Estimated by a model fitted to DFT

ζ-Fe2N-type W2C(111)/cubic YZn(100) junction; ML-predicted r²SCAN+rVV10; work of separation: 3.81 J/m²
tetragonal CoPt(101)/wurtzite-stannite Cu2ZnSiS4(010) junction; ML-predicted r²SCAN+rVV10 (remark: this method failed a lab check: work of separation); work of separation: 1.13 J/m²
face-centered cubic Ni(110)/trigonal CaO2H2(0001) junction; ML-predicted r²SCAN+rVV10 (remark: this method failed a lab check: work of separation); work of separation: 0.71 J/m²
L12 ThRh3(100)/cubic SrPd2(100) junction; ML-predicted r²SCAN+rVV10; work of separation: 3.05 J/m²
hexagonal MoP(0001)/tetragonal Ba2HfS4(110) junction; ML-predicted r²SCAN+rVV10 (remark: this method failed a lab check: work of separation); work of separation: 2.27 J/m²
bct Pa(101)/tetragonal CuInSe2(110) junction; ML-predicted r²SCAN+rVV10 (remark: this method failed a lab check: work of separation); work of separation: 2.39 J/m²
cubic CsAu(110)/α-Li3N(10-10) junction; ML-predicted r²SCAN+rVV10; work of separation: 0.44 J/m²
Cmcm HfTe5(010) on R-3m KBiS2(11-20); ML-predicted r²SCAN+rVV10 (remark: this method failed a lab check: work of separation); work of separation: 0.26 J/m²
A15 W(100)/K2NiF4-type Ba2ZrS4(001) junction; ML-predicted r²SCAN+rVV10 (remark: this method failed a lab check: work of separation); work of separation: 2.06 J/m²
body-centered cubic Nb(110)/orthorhombic perovskite NdScO3(100) junction; ML-predicted r²SCAN+rVV10 (remark: this method failed a lab check: work of separation); work of separation: 2.22 J/m²
Pm-3m PdCu3(110) on I4/mmm MoSi2(001); ML-predicted r²SCAN+rVV10; work of separation: 3.69 J/m²
I41/a CaMoO4(001) on I-42d CaGeN2(001); ML-predicted r²SCAN+rVV10; work of separation: 1.37 J/m²